Estimates for ideal, clean interfaces

* I4/mcm Mo5Ge3(110)/P4/mmm NbRu(111) stack: ML-predicted r²SCAN+rVV10 work of separation (WoS) 4.21 J/m2
* P2/c ScTaO4(010)/R-3c NdAlO3(0001) stack: ML-predicted r²SCAN+rVV10 work of separation (WoS) 1.86 J/m2
* Cmcm YGe3(010)/P63mc InN(10-10) stack: ML-predicted r²SCAN+rVV10 (remark: this method failed a lab check: work of separation) work of separation (WoS) 2.31 J/m2
* P21212 Pd7Se4(010)/Immm Sr2PdO3(001) stack: ML-predicted r²SCAN+rVV10 (remark: this method failed a lab check: work of separation) work of separation (WoS) 0.93 J/m2
* Im-3m V(110)/P21/c HfO2(10-1) stack: ML-predicted r²SCAN+rVV10 (remark: this method failed a lab check: work of separation) work of separation (WoS) 2.53 J/m2
* I4/mmm TiGa3(101)/Fm-3m Pb(111) stack: ML-predicted r²SCAN+rVV10 work of separation (WoS) 1.55 J/m2
* Immm Ti3B4(001)/F-43m ZnS(110) stack: ML-predicted r²SCAN+rVV10 (remark: this method failed a lab check: work of separation) work of separation (WoS) 1.71 J/m2
* R-3c Zr3O(10-11)/P42/mnm MoO2(001) stack: ML-predicted r²SCAN+rVV10 work of separation (WoS) 3.67 J/m2
* R-3m KNdTe2(0001)/R-3m KLaTe2(0001) stack: ML-predicted r²SCAN+rVV10 work of separation (WoS) 0.91 J/m2
* P31c Si3N4(10-10)/Pa-3 PtP2(110) stack: ML-predicted r²SCAN+rVV10 work of separation (WoS) 1.92 J/m2
* Pnma CaZrO3(100)/Fd-3m MgAl2O4(110) stack: ML-predicted r²SCAN+rVV10 work of separation (WoS) 2.77 J/m2
* MgTiO3(0001) with a Sn(100) overlayer: ML-predicted r²SCAN+rVV10 (remark: this method failed a lab check: a work of adhesion's change between two substrates) interfacial cleavage energy 0.56 J/m2
* Fe(110) on Ti-ended Ti2SC(0001) (211 MAX structure): ML-predicted r²SCAN+rVV10 (remark: this method has passed no lab check, and failed one on pairs that react) interfacial cleavage energy 4.56 J/m2
* Cmcm CaPtO3(010)/Pmn21 Cu2HgSiS4(010) stack: ML-predicted r²SCAN+rVV10 work of separation (WoS) 0.89 J/m2
* P4/mcc NbTe4(100)/Pn-3m SiC2N4(110) stack: ML-predicted r²SCAN+rVV10 (remark: this method failed a lab check: work of separation) work of separation (WoS) 0.21 J/m2
* Im-3m Ta(110) on R-3m Ba3V2O8(01-12): ML-predicted r²SCAN+rVV10 (remark: this method failed a lab check: work of separation) work of separation (WoS) 1.29 J/m2